README: all listed values are machine-learned estimates of what the stated method would give and should not be cited as calculations or measurements. Some random noise has been added.

We report the surrogate r2SCAN interface segregation energy (referenced to the dopant inside the semiconductor, negative if the best interface site attracts it) for the NbAu2/Si(001) heterointerface hosting a single Cu interstitial (remark: an idealized interface) as -1.3 eV.
Using surrogate r2SCAN, we find that the segregation energy (energy change on moving the dopant from inside the semiconductor to its most stable interface site) for Pd at an interstitial site in the interfacial region of Pt2Ge (Fe2P type)/Si(001) (remark: an idealized interface) is -1.4 eV.
Next is an interface between La and Ge(111) containing the Cr interstitial (remark: an idealized interface), where surrogate r2SCAN puts the dopant segregation energy at -3.79 eV.
The surrogate r2SCAN data give the segregation energy for substitutional Be on the Si site located at the Si(111)/TiAl boundary (remark: an idealized interface) as -1.8 eV.
Surrogate r2SCAN | one H atom in an interstitial position at the interface that Si(001) forms with TiAl (L10) (remark: an idealized interface) | segregation energy (dopant energy at the best interface site minus that inside the semiconductor) | about -1.26 eV
With exchange and correlation described by surrogate r2SCAN, the segregation energy per dopant atom for an interstitial Nb atom at the interface of Si(110) with an overlayer of La (remark: an idealized interface) is -1.7 eV.
Surrogate r2SCAN | a single Be atom replacing Ge at the interface of TaN on Ge(111) (remark: an idealized interface) | bulk-to-interface segregation energy | about -1.45 eV
Turning to Au on Si(110) with the Zn-on-Si substitution at the interface (remark: an idealized interface), the surrogate r2SCAN solute segregation energy (energy with the dopant at its preferred interface site less that with it in the semiconductor) amounts to -1.81 eV.
Based on surrogate r2SCAN, the solute segregation energy (energy with the dopant at its preferred interface site less that with it in the semiconductor) for a substitutional Ga atom at the interface of TiAl3 on Ge(111) (remark: an idealized interface) is estimated at about -0.57 eV.
Surrogate r2SCAN | the Pd interstitial sitting between the Ni2In3 film and the Si(001) surface (remark: an idealized interface) | segregation energy (final minus initial energy as the dopant leaves the semiconductor interior for the best interface site) | -1.29 eV
Note that the surrogate r2SCAN interface segregation energy (referenced to the dopant inside the semiconductor, negative if the best interface site attracts it) for substitutional B at the TiAl2/Si(111) interface (remark: an idealized interface) is -0.77 eV.
The short answer is that the surrogate r2SCAN bulk-to-interface segregation energy for one Mo atom in an interstitial position at the interface of Si(111) with an overlayer of Au3Zn (remark: an idealized interface) is -0.99 eV.
For a system consisting of the Zr5Ge3/SiGe(001) interface with substitutional S on the Si site (remark: an idealized interface), the surrogate r2SCAN dopant segregation energy is -3.39 eV.
The surrogate r2SCAN number for the best-site segregation energy (interface minus semiconductor interior) of Pd at an interstitial site at the plane of contact between Mo3Ga and Si(001) (remark: an idealized interface) is about -1.5 eV.
The surrogate r2SCAN functional places the dopant segregation energy (best interface site relative to the semiconductor interior, negative if the interface is preferred) for the F_i defect sitting between the amorphous Zr0.8Sc0.2O1.9 film and the Ge(001) surface (remark: an idealized interface; a learned potential made the glass) at -1.57 eV.
This section concerns the Mo_i defect at the junction of LaGe (relaxed from COD 7222537) and Ge(110) (remark: an idealized interface), whose bulk-to-interface transfer energy (dopant energy at the best interface site minus that in the semiconductor) in surrogate r2SCAN is -1.9 eV.
